Machine-learning estimates, not calculations

Crystal & Theory & Work of separation per unit area [J/m^2] \\
\hline
I4/mcm Zr2Ni(101) on P63/mmc Dy(0001) & surrogate r²SCAN+rVV10 & 2.79 \\